CoNiO6Sn2 [R3]; ML-r2SCAN+U and HSE06; static dielectric constant ε0: 10.9
Fm-3m Cu(100) on I4/mmm Rb2HgO2(001); ML-r2SCAN+rVV10 with HSE06 band edges (remark: this method failed a lab check); n-type SBH: 2.65 eV
MgSn2Y [P4/mmm], (101) surface; ML-r²SCAN; surface energy σ: 0.70 J/m²
Cr2PdSe4 [Fd-3m], single Cr ↔ Pd site swap, charge: 0; ML-r²SCAN; swap energy ΔE_swap for two nearby atoms: 0.46 eV
Cu2BiS4 [I41/amd]; ML-r²SCAN (remark: without LO-TO splitting); highest optical phonon frequency at Γ: 365 cm-1
Ca7ZnFe8O8Sb8 [P1]; ML-HSE; predicted band gap Eg: 0.45 eV
Ni(111)/BaWO4(101) interface; ML-r2SCAN+rVV10 with HSE06 band edges; n-type SBH: 2.50 eV
Au2InRh [F-43m], (110) surface; ML-r²SCAN; work function Φ: 4.83 eV
TiN(001) on B-ended TaB2(0001) (aluminium diboride structure); ML-r2SCAN+rVV10 (remark: this method failed a lab check); separation work: 2.05 J/m²
amorphous La0.8Y0.2O1.5/GaN; ML-r2SCAN with hybrid band edges (remark: a learned potential made the glass; this method failed a lab check); ΔEc (La0.8Y0.2O1.5 relative to GaN): 1.65 eV
BrCl8Np2 [C2/m], Va_{Cl}^{0} center, Cl-rich; ML-r2SCAN+rVV10; formation energy E_f: 1.17 eV
Ba3O8Ta2 [R-3m], (11-20) surface; ML-r²SCAN; surface energy σ: 0.63 J/m²
Gd10ILa9O28 [P-1], Va_{I} center; ML-HSE (remark: further charges may be stable); (+1/0) donor level above the valence band: 3.57 eV
cubic ScSe(100) on top of tetragonal LaOF(001); ML-r2SCAN+rVV10 (remark: this method failed a lab check); ideal work of separation (W_sep): 1.12 J/m²
monoclinic YTaO4(11-1)/rhombohedral Ba2NF(10-14) junction; ML-r2SCAN+rVV10 with HSE06 band edges; ΔEv (YTaO4 relative to Ba2NF): -3.34 eV
AuZr8 [I4/mmm]; ML-r²SCAN; predicted band gap Eg: 0.00 eV
Sb3Al gate electrode on amorphous ZrO2; ML-r²SCAN (remark: a learned potential made the glass; this method failed a lab check); effective work function (EWF): 3.95 eV
As3ScSr3 [R3c]; ML-r2SCAN+rVV10; bulk modulus B: 45.5 GPa
monoclinic Nb2O5(100) on top of rhombohedral PdCoO2(0001), lattice match 2; ML-r2SCAN+rVV10 (remark: this method failed a lab check); ideal work of separation (W_sep): 2.60 J/m²
BaCuScTe2S [Cmcm], at 300 K; ML-r2SCAN+rVV10; isotopically pure κph: 2.53 W m-1 K-1
Na5Gd4Si4O16F [I-4]; ML-HSE; optical permittivity ε_opt: 2.91
CaGd2O4 [Fd-3m]; ML-r2SCAN and HSE06; optical permittivity ε_opt: 3.46
KNb0.5Sb0.5O3/KTaO3 interface (substrate: BaTiO3(001)); an ML model of a dielectric-dependent hybrid + spin-orbit coupling (remark: this method failed a lab check); ΔEv (KNb0.5Sb0.5O3 relative to KTaO3): -0.19 eV
a-Sb5Te53Se42; ML-r2SCAN+rVV10 (remark: a learned potential made the glass); Young's modulus: 17.4 GPa
a-Si0.93Mg0.07O1.707N0.148; ML-r²SCAN (remark: a learned potential made the glass); formation energy E_f: -2.72 eV/atom
Bi3Hf4Te [Pmmn]; ML-r2SCAN+rVV10; shear elastic modulus: 28.1 GPa
CeO12Y7 [C2/c], Va_{O}^{0} center, O-rich; ML-r²SCAN; formation energy E_f: 6.80 eV
C2Ga2Mg [P2_1/m]; ML-r²SCAN; shear elastic modulus: 74 GPa
P-6m2 LiPd(10-11) on Fm-3m PbSe(100); ML-r2SCAN+rVV10 with HSE06 band edges (remark: this method failed a lab check); n-type SBH: -0.28 eV
beryllium in hexagonal close-packed cobalt at 650 K; ML-r²SCAN; ΔG_seg (bulk → GB): -0.28 eV
amorphous 57TiO2–28ZrO2–15PbO (mol%); ML-r2SCAN+rVV10 (remark: a learned potential made the glass); Young's modulus: 102 GPa
Ba2CuZnO2Te2 [P3m1], Cu migration by the vacancy mechanism, path: the easiest; ML-r2SCAN on a learned potential's paths; Em: 0.81 eV